Estimates, from a fitted model

ML-estimated bulk modulus [gigapascals]
Sc0.63Zr0.37F3.3 is 66
Eu2MnAs2 is 46
Li3Bi2Br9 is 18
LiZr2ZnF11 is 47
Pr16Al10Pd3 is 54
Sr3As is 24
ScSe2 is 55
Al0.85Ga0.15As is 74